Crystal, Symmetry, Case, Functional, Result
Ta2CrB6 (tantalum chromium boride), #191, (10-10) facet, ML-r2SCAN, work function 4.46 eV
AlGa26VTi8BaO5(001) surface, #38, -, an ML model of the study of adsorption in HSE06+D4 (starting from r2SCAN's structures), adsorption energy of OH by HSE06+D4 -0.49 eV